UO₂Cl (Cmcm) | ML-HSE06 hybrid DFT | predicted electronic band gap: 3.1 eV
SnIn₂Au₃ (Immm) | ML-r2SCAN meta-GGA | formation energy per atom: -0.2 eV per atom